Ba2CaCr9Se9 [P63/m] was studied in ML-r2SCAN+rVV10, where its ZPE equals 28.3 meV per atom. Zn4In4S5O5 [C2/m] was studied in ML-r2SCAN+rVV10, where its ZPE equals 47.0 meV per atom. Within ML-r²SCAN, Cu2NiGeS4 [Fmm2, No. 42] is found to have a ZPE of 39.9 meV per atom. Within ML-r2SCAN+rVV10, K4Cd3Sn9S8 [P1, No. 1] is found to have a ZPE of 25.2 meV per atom. Within ML-r²SCAN, TlInH2F4 [I4/mcm, No. 140] is found to have a ZPE of 88 meV per atom. Pb3Se2S [P63] was studied in ML-r2SCAN+rVV10, where its ZPE equals 17.0 meV per atom. cubic potassium fluorogermanate was studied in ML-r²SCAN, where its ZPE equals 49.6 meV per atom. Within ML-r²SCAN, Ba2CuWO6 [I4/m, No. 87] is found to have a ZPE of 55.4 meV per atom. Within ML-r2SCAN+rVV10, TlSbS2 (thallium antimony disulfide) [R-3m, No. 166] is found to have a ZPE of 22.2 meV per atom. HfSiNi2O2 [P-31m, No. 162] was studied in ML-r²SCAN, where its ZPE equals 53.2 meV per atom. Within ML-r2SCAN+rVV10, SbTe2 [C2/m, No. 12] is found to have a ZPE of 16.8 meV per atom. Within ML-r2SCAN+rVV10, RbFrZn2Sb2 [P21/c, No. 14] is found to have a ZPE of 18.0 meV per atom. Within ML-r2SCAN+rVV10, WTiSe4 [P-6m2] is found to have a ZPE of 34.8 meV per atom. La3Sc2Al3O12 [P1] was studied in ML-r²SCAN, where its ZPE equals 69.8 meV per atom. Ho2ZnB4O10 [P21/c] was studied in ML-r²SCAN, where its ZPE equals 103 meV per atom. Within ML-r²SCAN, SrCaF4 [R-3m, No. 166] is found to have a ZPE of 43.7 meV per atom. SrRh2Si2 [I4/mmm] was studied in ML-r²SCAN, where its ZPE equals 40.9 meV per atom. Within ML-r²SCAN, Zn2TiSiN4 [Pmn21] is found to have a ZPE of 82 meV per atom. LiPb2Cl5 [C2/c, No. 15] was studied in ML-r2SCAN+rVV10, where its ZPE equals 24.5 meV per atom. HgGaAlSe4 [I-4, No. 82] was studied in ML-r²SCAN, where its ZPE equals 30.2 meV per atom. Y2CuGa4O10 [P21/c, No. 14] was studied in ML-r²SCAN, where its ZPE equals 67.3 meV per atom. CoTa2O6 [I4/mmm] was studied in ML-r2SCAN+U, where its ZPE equals 66.7 meV per atom. Zr3Si [Pm-3m, No. 221] was studied in ML-r²SCAN, where its ZPE equals 30.4 meV per atom. Within ML-r²SCAN, In2NbO5 [P63/mmc, No. 194] is found to have a ZPE of 58.4 meV per atom. Within ML-r2SCAN+U, InCrWO6 [P-31c, No. 163] is found to have a ZPE of 72.4 meV per atom. Within ML-r²SCAN, CuTa2O6 (copper(II) tantalate) [Pbcn, No. 60] is found to have a ZPE of 68.6 meV per atom. Pd3In3O8 [P21/c, No. 14] was studied in ML-r²SCAN, where its ZPE equals 62.1 meV per atom. Within ML-r²SCAN, Zn4Hf4O11 [P1, No. 1] is found to have a ZPE of 59.2 meV per atom. Within ML-r2SCAN+rVV10, Ag2EuPS4 [P1, No. 1] is found to have a ZPE of 34.7 meV per atom. La2Ti2Zn [Immm] was studied in ML-r²SCAN, where its ZPE equals 21.9 meV per atom. Within ML-r²SCAN, Sn7H12 [R-3, No. 148] is found to have a ZPE of 122 meV per atom. Within ML-r²SCAN, CaMg3(HfO3)4 [R32, No. 155] is found to have a ZPE of 65.9 meV per atom.